Surrogate-model predictions

Formula & Functional & Remark & Result \\
\hline
cadmium (0001) bonded to WSi-terminated pentatungsten trisilicide (110) (W5Si3 structure) & estimated r2SCAN+rVV10 & this method has passed no lab check, and failed one on pairs that react & reversible work per unit area to separate the interface into two free surfaces 2.34 J m-2 \\
R-3m Bi3Se4(0001) on R-3m RbDyS2(11-20) & estimated r2SCAN+rVV10 & this method failed a lab check: work of separation & work per unit area to separate the interface into two free surfaces 0.41 J m-2 \\
Fm-3m rhodium (110)/Pnma calcium stannate (010) & estimated r2SCAN+rVV10 & this method failed a lab check: work of separation & work per unit area to separate the interface into two free surfaces 2.21 J m-2 \\
P6$_{3}$/mmc titanium (10-10)/P2$_{1}$2$_{1}$2 As$_{2}$SO$_{6}$ (001) & estimated r2SCAN+rVV10 & this method failed a lab check: work of separation & work per unit area to separate the interface into two free surfaces 4.57 J m-2 \\
Pm-3m HoHg (100)/Pm-3m potassium auride oxide (100) & estimated r2SCAN+rVV10 & this method failed a lab check: work of separation & work per unit area to separate the interface into two free surfaces 1.29 J m-2 \\
P4/mmm MnGa (001)/P4$_{2}$/mnm zinc fluoride (110) & estimated r2SCAN+rVV10 & this method failed a lab check: work of separation & work per unit area to separate the interface into two free surfaces 1.53 J m-2 \\
I4/m Ti4O5(001) on Pm-3m MgPd(110) & estimated r2SCAN+rVV10 & - & work per unit area to separate the interface into two free surfaces 1.68 J m-2 \\
Fm-3m tantalum carbide (100)/Pm-3m HfRu (110) & estimated r2SCAN+rVV10 & - & work per unit area to separate the interface into two free surfaces 3.44 J m-2 \\